Estimated by a model fitted to DFT

When a Cr–Hf defect pair (Crᵢ–Hf_{Si}) in quartz (SiO₂) (P3₂21, No. 154) is calculated with ML-hybrid DFT (HSE06), the binding energy of the complex (Hf_{Si}⁰ + Crᵢ⁺ -> (Hf_{Si}-Crᵢ)⁺, positive if bound) is 0.3 eV.
We ran ML-hybrid DFT (HSE06) on a Sc–Fe defect pair (Sc_{Sr}–Fe_{Ti}) in antiferrodistortive SrTiO₃ and found that its binding energy of the complex (Fe_{Ti}⁻ + Sc_{Sr}⁺ -> (Fe_{Ti}-Sc_{Sr})⁰, positive if bound) is 0 eV.
We ran ML-predicted hybrid DFT (HSE06) on a magnesium divacancy (V_{Mg}–V_{Mg}) in cubic MgO (Fm3̄m, No. 225) and found that its binding energy of the complex (neutral pair from neutral constituents, positive if bound) is 1.71 eV.
We ran ML-estimated hybrid DFT (HSE06) on a Zn–La defect pair (Zn_{Ge}–La_{Ge}) in diamond-cubic Ge (Fd3̄m, No. 227) and found that its binding energy of the complex (EF at midgap, positive if bound) is 0.76 eV.
We ran ML-predicted hybrid DFT (HSE06) on an Y–Li defect pair (Y_{Si}–Li_{Zr}) in tetragonal ZrSiO₄ (I4₁/amd, No. 141) and found that its binding energy of the complex (Li_{Zr}²⁻ + Y_{Si}⁻ -> (Li_{Zr}-Y_{Si})³⁻, positive if bound) is 0.51 eV.
We ran ML-hybrid DFT (HSE06) on a Cu–B defect pair (Cuᵢ–B_{Si}) in beta-SiC and found that its binding energy of the complex (B_{Si}⁻ + Cuᵢ⁺ -> (B_{Si}-Cuᵢ)⁰, positive if bound) is 1.52 eV.
When a vacancy–Be defect pair (V_{In}–Be_{In}) in cubic In₂O₃ is calculated with ML-predicted hybrid DFT (HSE06), the binding energy of the complex (neutral pair from neutral constituents, positive if bound) is 1.2 eV.
When Al on Ga's site next to Mg on Ga's site in InGaZnO4 (P2/m) (an ordered alloy) is calculated with estimated hybrid DFT (HSE06), the binding energy of the complex (Al_{Ga}⁰ + Mg_{Ga}⁻ -> (Al_{Ga}-Mg_{Ga})⁻, positive if bound) is 0.04 eV.
We ran ML-predicted hybrid DFT (HSE06) on a Sb–C defect pair (Sb_{Ga}–C_{Ga}) in wurtzite GaN and found that its binding energy of the complex (C_{Ga}⁺ + Sb_{Ga}²⁺ -> (C_{Ga}-Sb_{Ga})³⁺, positive if bound) is -0.37 eV.
When La on Si's site next to Si on N's site in β-Si3N4 (P63/m) is calculated with ML-estimated hybrid DFT (HSE06), the binding energy of the complex (neutral pair from neutral constituents, positive if bound) is 3.64 eV.
We ran ML-estimated hybrid DFT (HSE06) on a Sc–S defect pair (Sc_{Si}–S_{O}) in sinoite (Si₂N₂O) and found that its binding energy of the complex (S_{O}²⁺ + Sc_{Si}⁺ -> (S_{O}-Sc_{Si})³⁺, positive if bound) is 3.41 eV.
We ran estimated hybrid DFT (HSE06) on O on C's site next to interstitial Be in C (Fd-3m) and found that its binding energy of the complex (O_{C}⁰ + Beᵢ⁰ -> (O_{C}-Beᵢ)⁰, positive if bound) is 3.77 eV.
We ran estimated hybrid DFT (HSE06) on a Sn–Fe defect pair (Sn_{Si}–Fe_{Hf}) in hafnon (HfSiO₄) and found that its binding energy of the complex (Fe_{Hf}⁺ + Sn_{Si}⁰ -> (Fe_{Hf}-Sn_{Si})⁺, positive if bound) is 0.27 eV.
When a Mg–Fe defect pair (Mg_{Al}–Fe_{Al}) in w-AlN is calculated with ML-hybrid DFT (HSE06), the binding energy of the complex (EF at the CBM, positive if bound) is -0.5 eV.
When Be on Zr's site next to Y on Zr's site in HfZrO4 (Pc) (an ordered alloy) is calculated with ML-estimated hybrid DFT (HSE06), the binding energy of the complex (Fermi level at the host's own trapped hole's level, positive if bound) is 1.14 eV.
We ran surrogate hybrid DFT (HSE06) on a Hf–Be defect pair (Hf_{La}–Be_{La}) in A-La₂O₃ and found that its binding energy of the complex (Be_{La}⁻ + Hf_{La}⁺ -> (Be_{La}-Hf_{La})⁰, positive if bound) is 0.5 eV.
We ran ML-hybrid DFT (HSE06) on a vacancy–Fe defect pair (V_{O}–Fe_{Be}) in wurtzite BeO and found that its binding energy of the complex (Fe_{Be}⁺ + V_{O}²⁺ -> (Fe_{Be}-V_{O})³⁺, positive if bound) is -1.09 eV.
When Nb on Ga's site next to Ni on Ga's site in zinc-blende GaP (F-43m) is calculated with ML-predicted hybrid DFT (HSE06), the binding energy of the complex (EF at midgap, positive if bound) is 0.37 eV.
We ran surrogate hybrid DFT (HSE06) on a H–Si defect pair (Hᵢ–Si_{O}) in corundum (Al₂O₃) and found that its binding energy of the complex (Si_{O}⁶⁺ + Hᵢ⁺ -> (Si_{O}-Hᵢ)⁷⁺, positive if bound) is -1.88 eV.
When a Mo–Si defect pair (Moᵢ–Si_{Mo}) in 2H-MoS₂ is calculated with surrogate hybrid DFT (HSE06), the binding energy of the complex (Si_{Mo}²⁻ + Moᵢ²⁺ -> (Si_{Mo}-Moᵢ)⁰, positive if bound) is 2.69 eV.
We ran ML-hybrid DFT (HSE06) on a La–Ba defect pair (La_{Hf}–Ba_{Hf}) in monoclinic HfO₂ (P2₁/c, No. 14) and found that its binding energy of the complex (EF at the CBM, positive if bound) is -0.08 eV.
We ran ML-predicted hybrid DFT (HSE06) on Ti on Cd's site next to interstitial Na in zinc-blende CdTe (F-43m) and found that its binding energy of the complex (Ti_{Cd}²⁺ + Naᵢ⁺ -> (Ti_{Cd}-Naᵢ)³⁺, positive if bound) is -0.61 eV.
When a F–As defect pair (Fᵢ–As_{Ga}) in zinc-blende GaAs (F4̄3m, No. 216) is calculated with estimated hybrid DFT (HSE06), the binding energy of the complex (As_{Ga}²⁺ + Fᵢ⁻ -> (As_{Ga}-Fᵢ)⁺, positive if bound) is 0.87 eV.
When a Na–Ba defect pair (Na_{Zr}–Ba_{Zr}) in m-ZrO₂ is calculated with ML-predicted hybrid DFT (HSE06), the binding energy of the complex (Ba_{Zr}⁰ + Na_{Zr}⁻ -> (Ba_{Zr}-Na_{Zr})⁻, positive if bound) is 1.72 eV.